Approximate values from a learned model for real and hypothetical materials (not first-principles results):

| compound | symmetry | method | predicted band gap Eg [eV] |
|---|---|---|---|
| Cs2Ac2Ta3SbO14 | P4mm | ML-HSE06 | 3.34 |
| BaLaCoO4 | P212121 | ML-HSE06 | 3.27 |
| Cd3HgSb6P2 | Pna21 | ML-DD-RSH-CAM with spin-orbit coupling | 0.75 |
| Fr4Mg2HgO5 | P-1 | ML-HSE06 | 3.05 |